* MgZrSi2As4O13 [Fddd, orthorhombic], (001) slab, from the bulk band edges: ML-r2SCAN+U ionization energy 6.70 eV
* AgBaGaSe3 [Cm]: ML-HSEsol (remark: without LO-TO splitting) highest zone-center phonon 274 cm⁻¹
* amorphous SiO2–HfO2 dielectric stack incorporating a layer of Ti–Pb–O with cation fractions of 75% Ti and 25% Pb: ML-DFT-r2SCAN (remark: a learned potential made the glass; this method failed a lab check; the HfO2 is largely crystalline) threshold shift -0.296 V
* YGaF6 [Fm-3m, cubic], (211) slab: ML-DFT-r2SCAN surface energy 0.88 J/m²
* SrCa4Ir [I4/m, tetragonal]: ML-DFT-r2SCAN formation energy -0.19 eV per atom
* α-CaF2 (110) on top of tetragonal MnF2 (100), coincidence cell 2: ML-r2SCAN+rVV10 with HSE06 band edges valence offset (film less substrate) -3.24 eV
* amorphous Co64B17Si19: ML-DFT-r2SCAN (remark: a learned potential made the glass; the modulus is about 15% above a fully relaxed glass's) Young's modulus 192 GPa
* Hf3TaAsSi [C2, monoclinic], (100) slab: ML-DFT-r2SCAN surface energy 2.17 J/m²
* Ni (111)/X2 oxyorthosilicate-structured Y2SiO5 (001) stack: ML-r2SCAN+rVV10 (remark: this method failed a lab check) work of separation 1.17 J/m²
* Nb6P2N [C2/m, monoclinic]: ML-DFT-HSE06 estimated band gap 0.00 eV
* solid solution of mercury in silver at a temperature of 900 K: ML-DFT-r2SCAN free energy of segregation to grain boundaries -0.12 eV
* Zr2Cu3 [Fdd2, orthorhombic], (111) slab: ML-RPBE adsorption energy of H by RPBE -0.83 eV
* Sc2InSe [P63/mmc, hexagonal]: ML-DFT-r2SCAN bulk modulus 73 GPa
* a-HfO2 with a LaPt overlayer: ML-DFT-r2SCAN (remark: a learned potential made the glass) unrelaxed work of separation 2.73 J/m²
* Y2Er8Ta15Al42 [Cm, monoclinic], (010) slab: ML-DFT-r2SCAN surface energy 1.89 J/m²
* In0.5Al0.25Ga0.25As/In0.4375Al0.5Ga0.0625As0.375P0.625 heterostructure, pseudomorphic on In0.625Al0.375As(001): ML-HSE06 + SOC (remark: this method failed a lab check) hole barrier from the first layer into the second 0.24 eV